Surrogate-model predictions for real and hypothetical materials

K3Ni2SbO6 (C2/m) by ML-r²SCAN + spin-orbit coupling → valence-band spin-splitting energy 0.00 meV
NbV2Sb6 (C222) by ML-r²SCAN → interband imaginary permittivity ε″ at 0.5 eV 30.1
IrInH6 (C2) by ML-r²SCAN+rVV10 shifted to the HSE06 gap → Abbe's number 20.6
Ba3CrN3 (Pm-3m) by ML-r²SCAN → mean atomic volume 22.0 Å³/atom